# Estimates from a network trained on simulations for materials that may not exist (not simulated directly)

The (011) facet of La5B3C [Pmmm] was studied in ML-DFT (r2SCAN), where its vacuum work function equals 2.49 eV.